Estimates for ideal, clean interfaces

estimated r2SCAN+rVV10 run on Pnnm Pd2B(110) on Pm-3m VTc(110) finished: ideal work of separation = 3.69 J m⁻²
estimated r2SCAN+rVV10 run on Co2AlSi2 (0001)/YSi (010) finished: ideal work of separation = 2.25 J m⁻²
estimated r2SCAN+rVV10 run on Hf5Si3 (10-10)/RhSi (100) finished: ideal work of separation = 3.98 J m⁻²
estimated r2SCAN+rVV10 run on HfTe5 (010)/Nd2O2S (0001) (remark: this method failed a lab check: work of separation) finished: ideal work of separation = 0.34 J m⁻²